ML estimates for possibly hypothetical materials (not simulated directly):

NiRu5Pt4 intermetallic in P4/mmm | ML-r²SCAN | highest plasma frequency: 6.89 eV
gallium hafnium nitride (GaHf5N8) in F-43m | ML-r²SCAN | elastic constant (C44): 100.9 GPa
erbium copper silicide (Er4Cu3Si) in Pmm2 | ML-r²SCAN | Young's modulus: 76 GPa
Br2F4K2Ru in Fmmm | ML-r2SCAN+rVV10 | hole mass (along c): 2.98 m_e